* strontium tetrafluoroberyllate (Pnma): ML-DFT-r2SCAN hole mass parallel to the c-axis 12 mₑ
* Pb8CoMg3F24 (Cmce): ML-r²SCAN+U hole mass parallel to the c-axis 15 mₑ
* K3HgMg2F9 (P-3m1): ML-r²SCAN+U hole mass parallel to the c-axis 9 mₑ
* SrTi2Si2P6O24 (R3): ML-r²SCAN+U hole mass parallel to the c-axis 12 mₑ
* Ag2CsBr3 (P-3m1): ML-r²SCAN+rVV10 hole mass parallel to the c-axis 4 mₑ
* Sr5N2As6 (Pbam): ML-r²SCAN+rVV10 hole mass parallel to the c-axis 0.5 mₑ
* CsMgScSe3S (P-1): ML-r²SCAN+rVV10 hole mass parallel to the c-axis 2.3 mₑ
* YbOF (R-3m): ML-r²SCAN+rVV10 hole mass parallel to the c-axis 8 mₑ
* Ni2SrF6 (I4/mmm): ML-DFT-r2SCAN hole mass parallel to the c-axis 11 mₑ
* FeLiO3 (R-3): ML-r²SCAN+U hole mass parallel to the c-axis 6 mₑ
* Sr4AsNTe (P-31m): ML-r²SCAN+rVV10 hole mass parallel to the c-axis 0.5 mₑ
* W2Ca3Ba3N8 (P2_12_12_1): ML-DFT-r2SCAN hole mass parallel to the c-axis 11 mₑ
* GeSb2Se6 (Cm): ML-r²SCAN+rVV10 hole mass parallel to the c-axis 0.8 mₑ
* HfPb3Ba4O12 (R-3m): ML-r²SCAN+U hole mass parallel to the c-axis 2.1 mₑ
* MoMg3P4 (Pmn2_1): ML-DFT-r2SCAN hole mass parallel to the c-axis 1.4 mₑ
* Rb2GeO3 (Cmc2_1): ML-DFT-r2SCAN hole mass parallel to the c-axis 6 mₑ